Estimates for ideal, clean interfaces

Compound & Theory & Remark & Work of separation [J/m²] \\
\hline
CoGe(001)/BaSnO$_{3}$(100) interface & estimated r2SCAN+rVV10 & this method failed a lab check: work of separation & 2 \\
Pt(111)/NbGe$_{2}$(10$\bar{1}$1) interface & estimated r2SCAN+rVV10 & - & 3.9 \\